Estimates for ideal, clean interfaces

a tetragonal AgGaS2(101)/rhombohedral SrCN2(01-12) junction was studied in ML-r2SCAN+rVV10, where its ideal work of separation equals 0.7 J m⁻².

Within ML-r2SCAN+rVV10, a tetragonal FePt(001)/cubic ZnS(110) junction (remark: this method failed a lab check: work of separation) is found to have an ideal work of separation of 1.9 J m⁻².

Within ML-r2SCAN+rVV10, an orthorhombic BaCu2Se2(100)/cubic SrS(100) junction is found to have an ideal work of separation of 1 J m⁻².

a hexagonal AuSn(0001)/bcc V(100) junction was studied in ML-r2SCAN+rVV10, where its ideal work of separation equals 3.4 J m⁻².

Fd-3m YPt2(111) on P63/mmc NbSe2(0001) was studied in ML-r2SCAN+rVV10, where its ideal work of separation equals 2.1 J m⁻².

R-3c Ti2O3(11-20) on Pm-3m YMg(100) was studied in ML-r2SCAN+rVV10, where its ideal work of separation equals 2.1 J m⁻².

a cubic LuS(100)/tetragonal Nb3Si(100) junction was studied in ML-r2SCAN+rVV10, where its ideal work of separation equals 2.5 J m⁻².

I4/mmm Pt2Si(100) on P4/mbm Mo3B2(100) was studied in ML-r2SCAN+rVV10, where its ideal work of separation equals 3.9 J m⁻².

Within ML-r2SCAN+rVV10, a fcc Au(111)/trigonal Sb2Te(0001) junction is found to have an ideal work of separation of 1 J m⁻².

Within ML-r2SCAN+rVV10, a cubic ScNiSb(110)/orthorhombic BaMgF4(010) junction is found to have an ideal work of separation of 0.9 J m⁻².

Within ML-r2SCAN+rVV10, a cubic TiW(110) [bcc (110)]/stannite Cu2CdGeTe4(103) junction (remark: this method failed a lab check: work of separation) is found to have an ideal work of separation of 2.7 J m⁻².

Within ML-r2SCAN+rVV10, an orthorhombic SrCaGe(001)/orthorhombic AlGaN2(100) [wurtzite (11-20)] junction is found to have an ideal work of separation of 1.2 J m⁻².

the Zr(0001)/Li3PO4(010) (lithiophosphate type) interface was studied in ML-r2SCAN+rVV10 (remark: this method failed a lab check: a work of adhesion's change between two substrates), where its ideal work of separation equals 1 J m⁻².

Within ML-r2SCAN+rVV10, a marcasite-type CuSe2(010)/rhombohedral GeSb2Te4(0001) junction (remark: this method failed a lab check: work of separation) is found to have an ideal work of separation of 0.3 J m⁻².

Within ML-r2SCAN+rVV10, the Cu3Au(111)/Si-terminated CoSi(111) (FeSi type) interface (remark: this method has passed no lab check, and failed one on pairs that react) is found to have an ideal work of separation of 3 J m⁻².

Within ML-r2SCAN+rVV10, a fcc Ag(111)/tetragonal Zr3GeO8(001) junction (remark: this method failed a lab check: work of separation) is found to have an ideal work of separation of 0.8 J m⁻².

Within ML-r2SCAN+rVV10, I4/mmm Bi2O2Se(101) on P-3m1 BaMg2P2(0001) is found to have an ideal work of separation of 1 J m⁻².

a δ-Ni2Si(101)/cubic BaF2(111) junction was studied in ML-r2SCAN+rVV10 (remark: this method failed a lab check: work of separation), where its ideal work of separation equals 0.7 J m⁻².

a hexagonal Ru7B3(0001)/rhombohedral RbHoSe2(0001) junction was studied in ML-r2SCAN+rVV10 (remark: this method failed a lab check: work of separation), where its ideal work of separation equals 0.6 J m⁻².

Within ML-r2SCAN+rVV10, an antiperovskite Ti3InN(100)/cubic RuGe(100) junction (remark: this method failed a lab check: work of separation) is found to have an ideal work of separation of 3.5 J m⁻².

a fcc Pt(110)/WC-type MoP(10-11) junction was studied in ML-r2SCAN+rVV10, where its ideal work of separation equals 4 J m⁻².

Fd-3m LaPt2(100) on Fm-3m Au(100) was studied in ML-r2SCAN+rVV10, where its ideal work of separation equals 3.1 J m⁻².

a L12 CuAu3(111)/monoclinic MoO2(010) junction was studied in ML-r2SCAN+rVV10, where its ideal work of separation equals 1 J m⁻².

Within ML-r2SCAN+rVV10, I4/mcm Mo5Ge3(110) on I4/mcm W2B(211) is found to have an ideal work of separation of 4.7 J m⁻².